Ba2Mo3O8 (P-1) by ML-r²SCAN+U → elastic modulus c33 147 GPa
Rb2TlTaO4 (Pm-3n) by ML-PBE0 → D_calc 5.69 g cm⁻³